Approximate values: calculated results with some random noise added.

Within approximate r²SCAN (VASP, on a learned potential's structure, cutoff ev: 450, mesh ang: 32, semicore: True), the segregation energy per defect for the Ru (10-11) GB with interstitial C (site 3, 2× supercell) comes to -0.36 eV.
Our approximate LDA (VASP, mesh ang: 32) estimate of the segregation energy per defect for the C-decorated Co Σ9(114) grain boundary (GB variant 2, interstitial sites 1 and 3 both occupied) is about -0.24 eV.
For a system consisting of the Cu Σ11(113) grain boundary with O at interstitial site 1, the approximate LDA (Quantum ESPRESSO, on a learned potential's structure) segregation energy per defect is -0.68 eV.
At the approximate r²SCAN level, the segregation energy per defect for a Σ3(111) grain boundary in Cu, second form, with O in hole 1, in a 10-fold cell is about 0.08 eV.
Approximate r²SCAN (VASP, on a learned potential's structure, cutoff ev: 450, mesh ang: 32) predicts the segregation energy per defect for the Cu Σ11(332) grain boundary with O at interstitial site 1 to be -0.90 eV.
The approximate r²SCAN prediction for the segregation energy per defect of a Σ13(320) grain boundary in Cu, second form, with O in hole 1 is -0.71 eV.
The entry for the Σ19(331) GB of Cu with O_i (site 1) + S_Cu (tight site) records the approximate r²SCAN (Ansatz, on a learned potential's structure, mesh ang: 32) segregation energy per defect as -0.1 eV.
The value we adopt for the approximate r²SCAN (VASP, on a learned potential's structure, coarse mesh) segregation energy per defect of a Σ13(320) grain boundary in Mo with B in hole 1 is -2.81 eV.
Using approximate r²SCAN (Ansatz, on a learned potential's structure, mesh ang: 24, spin orbit: True), we find that the segregation energy per defect for a Σ9(114) GB in tungsten containing a monovacancy at the large-volume site is -2.8 eV.
Property: segregation energy per defect; system: the C-doped Ru (10-12) GB (model 2, dopants at interstitial site 3 and the open substitutional site); approximate HSE06 (Ansatz, on a learned potential's structure, coarse mesh) value: about -0.1 eV.
For the Cu Σ5(310) GB with interstitial S (site 1) and substitutional S (compressed site), the approximate r²SCAN segregation energy per defect is -1.49 eV.
With exchange and correlation described by approximate r²SCAN (VASP, on a learned potential's structure, mesh ang: 32), the segregation energy per defect for a Σ11(113) grain boundary in Ir with C at interstitial site 1 (2-fold supercell) is about -0.44 eV.
The approximate r²SCAN (Ansatz, mesh ang: 45) data give the segregation energy per defect for the Co Σ27(115) GB with O segregated to interstitial position 1 as about -1.14 eV.
What does approximate r²SCAN give for the segregation energy per defect of a Σ5(310) grain boundary in Mo with S in hole 1 and S in hole 2? about -2.57 eV.
Q: What is the approximate r²SCAN segregation energy per defect for a Σ13(134) grain boundary in Ir with H at interstitial sites 2 and 3, S at the roomy substitutional site and Si at the tight substitutional site? A: -0.79 eV.
The approximate LDA (Quantum ESPRESSO, on a learned potential's structure) segregation energy per defect for a Σ5(310) tilt boundary in copper with carbon both occupying interstice 2 and replacing the large-volume host atom, and sulfur replacing the small-volume host atom is -1.30 eV.
The predicted segregation energy per defect for a Σ3(112) twin boundary in Mo with N occupying interstitial position 1, using approximate r²SCAN, is -1.49 eV.
The short answer is that the approximate HSE06 (Ansatz, on a learned potential's structure, mesh ang: 32) segregation energy per defect for a Σ27(115) grain boundary in Cu with O in hole 1 is about -1.12 eV.
